Machine-learning estimates, not calculations

* wurtzite AlN (space group P63mc), Sc on Al's site next to interstitial C: surrogate HSE (remark: shallow levels aren't counted) transition level above valence band (+2/+1) 1.6 eV
* ferroelectric orthorhombic hafnium oxide, Sc incorporated on the Hf sublattice adjacent to a N interstitial: ML-HSE (remark: shallow levels aren't counted) transition level above valence band (+2/+1) 1.51 eV